Fe (110) on top of MoB2 (01−12) was studied in ML-r²SCAN+rVV10 (remark: this method failed a lab check), where its work of separation equals 4.1 J m-2.